Values estimated by a neural network for known or invented materials.

[ML-HSE06] CdGa4O4 (P21/c): electronic permittivity = 5.71
[ML-HSE06] CoMnSc2O6 (Cm): electronic permittivity = 5.18
[ML-r2SCAN+rVV10 with HSE06 band edges] Rh(001) on KCl(110) (rock salt type): electron barrier = 2.57 eV
[ML-r2SCAN] La2Y9Ta4Ge12 (Fmm2): shear modulus = 62 GPa
[ML-r2SCAN+rVV10 with HSE06 band edges] HfSiS–1L WSSe (Se side down) interface (remark: this method failed a lab check): electron barrier = 1.48 eV
[ML-r2SCAN] amorphous Ga51In28Sr21 oxide (remark: a learned potential made the glass): static dielectric constant = 12.8
[ML-r2SCAN+rVV10 with HSE06 band edges] Ag(111) (Fm-3m) contact on BaZnO2(0001) (P3_121) (remark: this method failed a lab check): electron barrier = 1.90 eV
[ML-PBEsol] CuPtTe2 (P-3m1): phonon-limited resistivity at 300 K = 17.0 μΩ cm